Estimated by a model fitted to DFT

compound & theory & remark & work of separation [J/m²] \\
\hline
P42/mnm IrO2(110) on F-43m SiC(110) & ML-r2SCAN+rVV10 & this method failed a lab check: work of separation & 3.56 \\
P4/mmm MnPt(101)/Cmcm BaPd(010) junction & ML-r2SCAN+rVV10 & - & 1.57 \\
P63/mmc NiSb(10-10) on Pm-3m LaPd3(100) & ML-r2SCAN+rVV10 & - & 2.62 \\
P4_2/mnm V8N(100)/P6/mmm TaB2(10-11) junction & ML-r2SCAN+rVV10 & - & 5.71 \\
P4_132 Nb3Al2C(100)/Fm-3m HfC(100) junction & ML-r2SCAN+rVV10 & - & 3.31 \\
P2_13 PtAl(111)/P6_3/mmc Sc2O2S(0001) junction & ML-r2SCAN+rVV10 & this method failed a lab check: work of separation & 1.16 \\
Fm-3m ErAs(100)/P6/mmm NbB2(0001) junction & ML-r2SCAN+rVV10 & - & 2.79 \\
P6_3/mcm Y5Si3(0001)/R-3m Bi2Se3(0001) junction & ML-r2SCAN+rVV10 & this method failed a lab check: work of separation & 2.23 \\